Neural-network predictions for known or invented materials (not calculations).

With ML-r2SCAN, we obtain for La$_2$NiGa intermetallic (Amm2) a resistivity–mean free path product along the worst axis of 25 ×10⁻¹⁶ Ω m². With ML-r2SCAN, we obtain for strontium rhodium phosphide (Sr$_2$RhP) (Amm2) a resistivity–mean free path product along the worst axis of 130 ×10⁻¹⁶ Ω m². With ML-r2SCAN, we obtain for Ta$_2$CrPt$_9$ intermetallic (P4/mmm) a resistivity–mean free path product along the worst axis of 57 ×10⁻¹⁶ Ω m². Calculations on niobium nickel carbide (Nb$_4$NiC$_2$) (Cmcm) with ML-r2SCAN yield a resistivity–mean free path product along the worst axis of 25 ×10⁻¹⁶ Ω m².